largely disordered Ti on amorphous ZrO2 was studied in ML-DFT (r2SCAN) (remark: a learned potential made the glass; this method failed a lab check), where its effective workfunction Φ_eff equals 3.62 eV.
the crystalline HfTaC2/Al2O3 interface, interfacial oxygen 2 nm⁻² was studied in ML-DFT (r2SCAN) (remark: a learned potential made the glass; this method failed a lab check), where its effective workfunction Φ_eff equals 5.27 eV.
Within ML-DFT (r2SCAN), the crystalline OsTi/Al2O3 interface (remark: a learned potential made the glass; this method failed a lab check) is found to have an effective workfunction Φ_eff of 4.21 eV.
Within ML-DFT (r2SCAN), the crystalline Ti3FeC4/ZrO2 interface (remark: a learned potential made the glass; this method failed a lab check) is found to have an effective workfunction Φ_eff of 4.41 eV.